{"formula": "cubic manganese orthovanadate (Mn3V2O8)", "sg": "#212", "xc": "ML-hybrid DFT (HSE06)", "maximum on-site magnetic moment [μB]": 4.3}
{"formula": "triclinic Ca3CrF23Mo3Sc", "sg": "#2", "xc": "ML-r²SCAN+U shifted to the HSE06 gap", "Δn at 589 nm": 0.040}
{"formula": "tetragonal CrMnRh4Sn4", "sg": "#123", "xc": "ML-DFT (r2SCAN)", "CIELAB lightness": 75.4}
{"formula": "cubic dicyanogen (C2N2)", "sg": "#205", "xc": "ML-r²SCAN+rVV10", "volumetric mass density [g/cm^3]": 1.53}
{"formula": "orthorhombic Ca3Ge2Sr", "sg": "#26", "xc": "ML-hybrid DFT (HSE06)", "high-frequency polarizability α∞ [Å³ per formula unit]": 31.9}
{"formula": "tetragonal AcAu2Na", "sg": "#139", "xc": "ML-DFT (r2SCAN)", "total solar absorptance of an opaque surface [%]": 36.4}
{"formula": "hexagonal Mg4Pt2SiSn", "sg": "#187", "xc": "ML-DFT (r2SCAN)", "bulk/shear modulus ratio": 1.90}
{"formula": "RaSr2Ca2ZnF12", "sg": "Fddd", "xc": "ML-DFT (r2SCAN)", "elastic constant C33 [GPa]": 112}
{"formula": "orthorhombic Au3Ca2Si", "sg": "#25", "xc": "ML-DFT (r2SCAN)", "unscreened free-carrier plasma energy ħω_p [eV]": 4.99}
{"formula": "monoclinic Al5Cu5Mo2", "sg": "#12", "xc": "ML-DFT (r2SCAN)", "imaginary dielectric function ε2 (interband only) at 1.25 eV": 27.0}
{"formula": "cubic Ca3In4Pt4", "sg": "#217", "xc": "ML-DFT (r2SCAN)", "DOS(EF) (with SOC) [per eV per atom]": 0.389}
{"formula": "hexagonal Al6Au4Hf3Ni2Ti3", "sg": "#189", "xc": "ML-DFT (r2SCAN)", "resistivity–mean free path product along the best axis [×10⁻¹⁶ Ω m²]": 18.5}
{"formula": "trigonal Au2GeIrV4", "sg": "#164", "xc": "ML-DFT (r2SCAN)", "imaginary dielectric function ε2 (interband only) at 0.75 eV": 45.2}
{"formula": "monoclinic La10MgO24Se6SnZr6", "sg": "#4", "xc": "ML-r²SCAN shifted to the HSE06 gap", "Δn at 589 nm": 0.056}
{"formula": "ErH2F", "sg": "P-3m1", "xc": "ML-r²SCAN+rVV10 shifted to the HSE06 gap", "n(589 nm)": 2.24}
{"formula": "Fe2CoNi", "sg": "P2/m", "xc": "ML-DFT (r2SCAN)", "imaginary dielectric function ε2 (interband only) at 3 eV": 16.1}